Estimates from a network trained on simulations for materials that may not exist (not calculations):

hexagonal Au2Bi2Ti3Ba (P-6m2, No. 187) by ML-r2SCAN meta-GGA -> average linear thermal expansivity at room temperature 12.9 ppm/°C
Pd3B on Ge(110) by ML-r2SCAN with HSE06 band edges (remark: this method failed a lab check) -> electron barrier height 0.60 eV
orthorhombic MoVMgLa2O9 (Pnma, No. 62) by ML-r2SCAN+U -> effective mass of electrons 5.9 m₀
In(001)–single-layer GaTe interface by ML-r2SCAN+rVV10 -> work per unit area to rigidly separate the interface 0.31 J/m²
LiCl(100) (Fm-3m) on a SnO2(110) (P4_2/mnm) substrate by ML-r2SCAN+rVV10 with HSE06 band edges -> E_v(LiCl) - E_v(SnO2) 0.46 eV
Tl2ZnO2 (Ibam) by ML-r2SCAN meta-GGA -> effective mass of electrons 0.35 m₀
orthorhombic Po3SnO8 (Immm, No. 71), (010)-oriented surface by ML-r2SCAN meta-GGA -> surface energy per unit area 0.57 J/m²
M-fergusonite NbSmO4 by ML-r2SCAN meta-GGA -> static dielectric constant 20.2
tetragonal Cu2Nb3 (I4/mmm, No. 139) by ML-r2SCAN+rVV10 -> formation enthalpy 0.03 eV/atom
tetragonal Ir4CoMn2ZrSi2 (P4/mmm, No. 123) by ML-r2SCAN meta-GGA -> shear modulus 113 GPa
monoclinic Bi2FeAl4ZrY4 (C2/c, No. 15) by ML-r2SCAN meta-GGA -> electrical resistivity at 300 K 128 μΩ·cm
triclinic Os3TiNb6O24 (P1, No. 1) by ML-r2SCAN+U -> m_h* 7.0 m₀
amorphous As19Ga27Si14Te33Se7 by ML-r2SCAN+D3 (remark: a learned potential made the glass) -> ΔE_f -0.19 eV/atom
iodine in hexagonal close-packed cobalt at 550 K by ML-r2SCAN meta-GGA -> ΔG_seg (bulk → GB) -1.16 eV
orthorhombic GaInBeO4 (Pnma, No. 62), at T = 300 K by ML-r2SCAN meta-GGA -> phonon thermal conductivity of the isotopically pure crystal 9.5 W/mK
Cu2HgSnS4 (I-42m), Li on Hg's site, in the growth that favours it most by ML-r2SCAN with HSE06 band edges (remark: further charges may be stable) -> defect formation energy at mid-gap 0.32 eV
a-Zr2La2O7/Ge7Sn gate stack by ML-r2SCAN with hybrid band edges (remark: a learned potential made the glass; this method failed a lab check) -> CBO (Zr2La2O7 relative to Ge7Sn) 3.05 eV
amorphous Se-As-Te-Sb-Ge (24 at.% As, 17 at.% Te, 10 at.% Sb and 5 at.% Ge, balance Se) by ML-HSE06 hybrid DFT (remark: a learned potential made the glass) -> predicted electronic band gap ignoring tail states 1.85 eV
hexagonal MgCuTb3S7 (P6_3, No. 173), magnesium antisite on the terbium site (Mg_{Tb}) by ML-r2SCAN with HSE06 band edges (remark: further charges may be stable; 4f levels left out) -> (0/1-) defect level above the top of the valence band 0.48 eV
monoclinic C6H5Cl2NO (C2/c, No. 15) by ML-r2SCAN+rVV10 -> m_h* 6.1 m₀
AlF3(01-12) (R-3c) covered by PtGe(001) (Pnma) by ML-r2SCAN+rVV10 with HSE06 band edges (remark: this method failed a lab check) -> electron barrier height 2.29 eV
CaPuCl6 (R-3) by ML-HSE06 hybrid DFT -> predicted band gap 2.71 eV
tetragonal SnCdCuAgS4 (I-4, No. 82), (110)-oriented surface by ML-r2SCAN meta-GGA -> IP 5.63 eV
monoclinic ZnMg4S5 (P2_1, No. 4) by ML-r2SCAN meta-GGA -> static dielectric constant 6.8
amorphous Si68Bi32 oxide by ML-r2SCAN+rVV10 (remark: a learned potential made the glass) -> dens. 4.50 g/cc
film of PtGeSe(010) (Pca2_1) on DyCl3(001) (Cmcm) by ML-r2SCAN+rVV10 (remark: this method failed a lab check) -> work of interfacial separation 0.25 J/m²
Ca2AuAs (Amm2) by ML-r2SCAN+rVV10 -> formation enthalpy -1.08 eV/atom
tetragonal BeSb2 (P4_12_12, No. 92), neutral antimony vacancy (V_{Sb}), Sb-rich limit by ML-r2SCAN+rVV10 -> defect formation enthalpy ΔH_f 2.31 eV
Cr3Sb (Pm-3n) by ML-r2SCAN meta-GGA -> plasma frequency ω_p 2.61 eV
triclinic P20H18O (P-1, No. 2) by ML-r2SCAN+rVV10 -> effective mass of electrons 2.9 m₀
CoSi2(111)–single-layer MoSe2 interface by ML-r2SCAN+rVV10 -> work per unit area to rigidly separate the interface 0.40 J/m²
Sc5Si3/6H-SiC(0001) stack by ML-r2SCAN meta-GGA -> γ_int 1.60 J/m²